Predictions of a model fitted to DFT for materials that may not exist (not first-principles results)

Calculations on La3Y3CO5 (P6/mmm, No. 191) with ML-r2SCAN yield a shear modulus of 74 GPa.